Surrogate-model predictions

Calculations on interstitial Re with charge 0 in SiGe (ordered zinc-blende) with ML-estimated r2SCAN yield a migration energy of 1.37 eV. With ML-HSE06, we obtain for vacancy-assisted Nb on Ga sites (with V_Ga) carrying total charge -1 in wurtzite GaN a rate-limiting migration barrier of 2.72 eV. With ML-predicted r2SCAN, we obtain for Cr migration by the interstitial mechanism in Si3N4 (P63/m) (β-phase, charge +3) a long-range migration barrier of 0.53 eV. Calculations on Re atom at an interstitial site carrying total charge +2 in Hf0.5Zr0.5O2 in hafnia's polar orthorhombic form, with Hf and Zr in alternate (001) planes with ML-HSE06 yield a kinetic barrier to long-range diffusion of 2.62 eV. With surrogate r2SCAN, we obtain for interstitially diffusing Re [+1] in germanium a hopping barrier for long-range diffusion of 0.94 eV. Calculations on the +1 state of P_i in rock-salt MgO with surrogate HSE06 yield a long-range migration barrier of 1.15 eV. With ML-predicted HSE06, we obtain for Be interstitial [+2] in litharge-type SnO a rate-limiting migration barrier of 0.76 eV. With ML-estimated r2SCAN, we obtain for the Nb interstitial, q = +1 in ZnO (P63mc) (wurtzite) a migration barrier of 1.08 eV. With ML-r2SCAN, we obtain for diffusing Zr interstitials carrying total charge +3 in SnO2 (P42/mnm) (rutile) a rate-limiting migration barrier of 1.07 eV. Calculations on Fe(i) carrying total charge +2 in Al2O3 (θ-phase) with ML-predicted HSE06 yield a migration enthalpy of 0.56 eV. With ML-predicted r2SCAN, we obtain for the interstitial Ru atom [0] in SiC (F-43m) (3C) an energy barrier for diffusion (excluding formation) of 2.18 eV. Calculations on the -1 state of diffusing Br interstitials in CdTe (zinc-blende) with ML-r2SCAN yield an activation energy for migration of 0.83 eV.